Values estimated by a neural network for materials that may not exist (not calculations):

Crystal; Space group; Functional; Mean electron mass [m_e]
Li₂NaMnO₄; Fddd; ML-r2SCAN+U; 5.5
Rb₂AuAsO₄; P2₁/m; ML-r²SCAN; 0.72
CeScS₃; Pnma; ML-r²SCAN; 2.00
TiMn₃AgO₈; Cm; ML-r2SCAN+U; 2.64
Sr3AlSb3; Pnma; ML-r2SCAN+rVV10; 0.37
ScRhBr₆; C2; ML-r2SCAN+rVV10; 2.31
ordered Ba₀.₂Sr₀.₈S; Immm; ML-r2SCAN+rVV10; 0.45
YSe₃; C2; ML-r2SCAN+rVV10; 0.39